Estimated by a model fitted to DFT

HfN(100) (Fm3̄m) deposited on LaPb₃(110) (Pm3̄m) was studied in ML-r2SCAN+rVV10, where its work of separation (WoS) equals 1.3 J/m2.
Within ML-r2SCAN+rVV10, Hf₃Ge₂(110) (P4/mbm) deposited on KAgO(101) (I4/mmm) (remark: this method failed a lab check: work of separation) is found to have a work of separation (WoS) of 1.8 J/m2.
Within ML-r2SCAN+rVV10, HfRu(100) (Pm3̄m) deposited on TaSb₂(201̄) (C2/m) is found to have a work of separation (WoS) of 3 J/m2.
Within ML-r2SCAN+rVV10, Ru(0001) (P6₃/mmc) deposited on Ag₂F(101̄0) (P3̄m1) is found to have a work of separation (WoS) of 1.9 J/m2.
Within ML-r2SCAN+rVV10, Sr(0001) (P6₃/mmc) deposited on K₃As(101̄0) (P6₃/mmc) (remark: this method failed a lab check: work of separation) is found to have a work of separation (WoS) of 0.3 J/m2.
Within ML-r2SCAN+rVV10, P-4m2 InGaAs2(001) [zincblende (100)] on P4/nmm LaCuOS(102) is found to have a work of separation (WoS) of 0.8 J/m2.
Ti₂AlC(0001) (P6₃/mmc) deposited on TaAs₂(201̄) (C2/m) was studied in ML-r2SCAN+rVV10, where its work of separation (WoS) equals 4.3 J/m2.
Y₃TaO₇(110) (C222₁) deposited on MgCl₂(0001) (P3̄m1) was studied in ML-r2SCAN+rVV10, where its work of separation (WoS) equals 0.3 J/m2.
Within ML-r2SCAN+rVV10, R-3m RbErS2(10-14) on F-43m GaAs(110) is found to have a work of separation (WoS) of 0.5 J/m2.
Ta₂Ni(110) (I4/mcm) deposited on YPd₃(110) (Pm3̄m) was studied in ML-r2SCAN+rVV10, where its work of separation (WoS) equals 4.7 J/m2.
Sb(0001) on SrMoO4(001) (scheelite structure) was studied in ML-r2SCAN+rVV10 (remark: this method failed a lab check: a work of adhesion's change between two substrates), where its interfacial cleavage energy equals 0.3 J/m2.
Within ML-r2SCAN+rVV10, Ta₃Al₂C(100) (P4₁32) deposited on Nb₅Si₃(100) (I4/mcm) is found to have a work of separation (WoS) of 4.3 J/m2.